Formula & Symmetry & Case & Functional & Remark & Result \\
\hline
InAs/GaP, strained to GaAs (001) & - & - & ML-HSE06 + SOC & this method failed a lab check & hole barrier from the first layer into the second 0.6 eV \\
face-centered cubic elemental rhodium & - & isolated Se solute atom & ML-r²SCAN & - & heat of solution from its element 1.0 eV \\
amorphous Pb52Zr48 oxide & - & - & ML-r²SCAN & a learned potential made the glass & static dielectric constant 22 \\
Fr$_2$MgZn$_2$Pt$_2$H$_{10}$ (01$\bar{1}$) & P$\bar{1}$, triclinic & - & ML-r²SCAN & - & ionization potential 4.4 eV \\